Estimates, from a fitted model

# ML-estimated formation enthalpy [eV per atom]; ML-estimated bulk modulus [gigapascals]; ML-estimated Hill shear modulus [GPa]; ML-estimated total thermal conductivity [W/(m K)]; ML-estimated highest Raman-active frequency [cm-1]
Ta4ZnO11: -2.9 198 69 2.72 918
CuIF: -0.9 31.4 12.8 1.76 346
In4Ge3O12: -1.9 151 57 5.7 893
NLaO3: -2.0 65 25.7 2.22 1254
RuAu3: 0.24 184 39.3 20.6 172
Tb5O7: -3.9 145 63 7.5 574
NaDyH4 (P-6): -0.51 41.6 29.8 3.51 1291
K0.19Cs0.81F: -2.9 26.3 11.1 0.67 192
Tl3Ga3Fe2Se6S3: -0.61 31.7 14.8 0.83 359
Cs5Zr2AsF16: -3.4 21.6 10.6 0.75 629
Fe3Sn2Mo3O16: -1.9 133 51 2.89 854
La3Au4: -0.8 71 17.8 7.4 142
Nb5Pd3: -0.24 197 57 33.6 250
HgBiS2Cl: -0.53 37.1 16.8 0.61 336
RhSi4: -0.31 146 80 12.0 450
FeH12O10W (C2/c): -1.2 32.5 15.2 1.53 3178